Approximate values from a learned model

Task: estimate the ML-r2SCAN result for a dilute P solute in Sc (space group Pm-3n).
Answer: enthalpy of dissolution of the solute from its elemental form -2.59 eV